None of the values below was calculated or measured; each is a machine-learned estimate of what the named method would yield. Some random noise has been added.

Q: What is the ML-r²SCAN relaxed adhesion energy (work per area to split the interface, minimized over which surface keeps the impurity) for the sodium(110)/B-terminated aluminium diboride-type zirconium diboride (0001) boundary decorated with boron at a dose of 1.0e15 cm^-2 (remark: not checked against measurements)? A: about 1.6 J m-2.
ML-HSE puts the binding energy (positive if they attract) (between neutral defects) for the Na interstitial neighboring P substituting for As (Na_i–P_As) in zinc-blende boron arsenide at about 0.3 eV.
In ML-r2SCAN+rVV10, the work of separation associated with cadmium(0001) on hafnium oxide (001) (baddeleyite type) with hydrogen at a coverage of 0.45 ML where the two meet (remark: this method failed a lab check: a work of adhesion's change between two substrates) is 0.4 J m-2.
Note on the ruthenium-nitrogen pair (Ru$_{Ge}$–N$_{i}$) in Ge: binding energy (positive if they attract) (between neutral defects) with ML-HSE is 1.6 eV.
Checked the ML-r²SCAN relaxed work of separation (impurity left on the energetically preferred surface) for the interface between rhodium(111) and K2NiF4-type strontium orthotitanate (001) containing a sheet density of 1.1e15 boron atoms per cm² (remark: not checked against measurements) and got 2.4 J m-2.
The pairing energy (positive means attraction) for neutral defects that ML-HSE assigns to Te on O's site next to interstitial S in monoclinic ZrO2 (P21/c) is 2.0 eV.
